Provenance: each value below was estimated by a machine-learned model emulating the named method, and none was calculated or measured. Some random noise has been added.

ML-estimated HSE06 | an interstitial Mn atom paired with a P dopant on a S site in molybdenite (MoS2) (P63/mmc, #194) | binding energy E_b (neutral defects, isolated defects minus complex) | 1.7 eV
Our ML-estimated HSE06 estimate of the binding energy (positive if they attract) (between neutral defects) for the complex formed by arsenic incorporated on the oxygen sublattice and hafnium incorporated on the zirconium sublattice in zircon (O₄SiZr) is -0.8 eV.
We consider a vacancy of O next to Ga on Si's site in Si2N2O (Cmc21), for which the ML-estimated HSE06 pairing energy (neutral pair from neutral constituents, positive means attraction) is about 3.3 eV.
The ML-estimated HSE06 functional places the binding energy (positive if they attract) (between neutral defects) for a complex of substitutional Br on the O site and substitutional Mg on the Al site in rhombohedral lanthanum aluminate (R-3c) at about 4.74 eV.
Applied to Zn on Ti's site next to interstitial O in tetragonal SrTiO3 (I4/mcm), ML-estimated HSE06 gives the E_b (neutral defects, positive if bound) as about 0.1 eV.
